Values estimated by a neural network (not first-principles results):

crystal; theory; remark; formation energy [eV/atom]
a-Al2O3–SiO2–Ta2O5–Sc2O3 (72.1 mol% Al2O3, 19.8 mol% SiO2, 7.2 mol% Ta2O5, 0.9 mol% Sc2O3); ML-r2SCAN meta-GGA; a learned potential made the glass; -3.09
amorphous La45Mg33Ni22 oxide; ML-r2SCAN meta-GGA; a learned potential made the glass; -2.92